This document contains no calculations or measurements, only machine-learned estimates of what each named method would give. Some random noise has been added.

As for Ru(0001) on C-ended ζ-Fe2N-type W2C(110) with Cl at an areal density of 6.7 nm^-2 trapped beneath the film (remark: this method has passed no lab check, and failed one on pairs that react), the relaxed work of separation (impurity left on the energetically preferred surface) with surrogate r2SCAN+rVV10 comes out at 0.9 J/m².
Surrogate r2SCAN puts the impurity-modified work of separation for the W(110)-on-ThO2(111) (fluorite structure) interface carrying H at a dose of 9.2e14 cm^-2 (remark: not checked against measurements) at 0.3 J/m2.
System: Ru(0001) on Nb2O5(111) (B-type pentoxide structure) with Cr at 11.9 atoms per nm² where the two meet (remark: not checked against measurements); functional: surrogate r2SCAN; relaxed separation energy per unit area: about 2.4 J/m2.
The surrogate r2SCAN+rVV10 relaxed separation work for Pd(001) on HfO2(111) (baddeleyite structure) with 4.1 atoms/nm² of O where the two meet (remark: this method failed a lab check: a work of adhesion's change between two substrates) is about 1.2 J/m2.
Surrogate r2SCAN puts the work of separation (relaxed separated slabs minus the joined interface, per unit area, with the impurity on its preferred side) for the Cu3Au(111)/TiO2(110) (rutile structure) interface with C at a dose of 3.1e14 cm^-2 (remark: not checked against measurements) at 1.1 J/m².
In the case of W-ended WC(0001) (tungsten carbide structure) coated with Os(0001), with H at an areal density of 8.0 nm^-2 at the boundary (remark: not checked against measurements), the relaxed separation work from surrogate r2SCAN is 4.0 J/m2.
The surrogate r2SCAN film-substrate work of separation (including relaxation, with the impurity remaining on the surface where it is more stable) for the Pd(111)/S-ended Ti2SC(0001) (211 MAX structure) boundary decorated with 9.7 atoms of B per square nanometre (remark: not checked against measurements) is 1.31 J/m².
The relaxed interfacial work of separation that surrogate r2SCAN assigns to OsO2(110) (rutile structure) covered first with S at an areal density of 12.8 nm^-2 and then with Au(111) (remark: not checked against measurements) is 0.4 J/m2.
For reference, the surrogate r2SCAN+rVV10 relaxed work of adhesion for the W(110)-on-CuAl2-type Ta2B(101) interface carrying 5.7 C atoms per square nanometre (remark: this method has passed no lab check, and failed one on pairs that react) is 5.07 J/m².
Result for a layer of Al(111) on a substrate of Hf-ended aluminium diboride-type HfB2(0001) with Cr impurities at 3.4e14 cm⁻² sandwiched between them (remark: this method has passed no lab check, and failed one on pairs that react), surrogate r2SCAN+rVV10 level, relaxed work of separation (cost per unit area of detaching the film, with the impurity on the more favourable face): 3.4 J/m².
Checked the surrogate r2SCAN+rVV10 relaxed separation work (lower of the values for leaving the impurity on the film or on the substrate) for the Pd(001)-on-YTaO4(010) (M′-fergusonite structure) interface carrying an amount of N equivalent to 0.43 ML (remark: this method failed a lab check: a work of adhesion's change between two substrates) and got 0.7 J/m².
According to surrogate r2SCAN+rVV10, the film-substrate work of separation (including relaxation, with the impurity remaining on the surface where it is more stable) for V(110) in contact with Zr-ended Zr2SnC(0001) (211 MAX structure) across an interface containing N impurities at 2.0e14 cm⁻² (remark: this method has passed no lab check, and failed one on pairs that react) equals 4.6 J/m2.
Result for the interface between W(110) and orthorhombic perovskite-type CaZrO3(001) containing F at 1/4 monolayer coverage (remark: not checked against measurements), surrogate r2SCAN level, impurity-modified work of separation: about 1.7 J/m2.
Method: surrogate r2SCAN+rVV10; property: relaxed film-substrate work of separation; structure: the Al(111)/molybdenum disilicide-type MoSi2(101) interface with O at 6.2 atoms per nm² (remark: this method has passed no lab check, and failed one on pairs that react); value: 1.49 J/m2.
Going by surrogate r2SCAN+rVV10, the interfacial work of separation for Sn(100) on SnO2(101) (rutile structure) with Mg at 0.42 monolayer coverage trapped beneath the film (remark: this method failed a lab check: a work of adhesion's change between two substrates) should be 0.47 J/m².
For the Al(001)/TiSi2(111) (C54 structure) interface after the addition of a sheet density of 2.2e14 S atoms per cm² (remark: this method has passed no lab check, and failed one on pairs that react), the film-substrate work of separation (including relaxation, with the impurity remaining on the surface where it is more stable) at the surrogate r2SCAN+rVV10 level of theory is 1.6 J/m2.
For reference, the surrogate r2SCAN+rVV10 work of separation after relaxation for an overlayer of Be(0001) on MoB2(10-14) (rhombohedral MoB2 structure) with N at 2.9 atoms per nm² at the buried interface (remark: this method has passed no lab check, and failed one on pairs that react) is 2.94 J/m2.
Note that the surrogate r2SCAN work of separation after relaxation for V(110) bonded to orthorhombic perovskite-type LaInO3(100) with Cl impurities at 9.6e14 cm⁻² in between (remark: not checked against measurements) is about 0.3 J/m2.
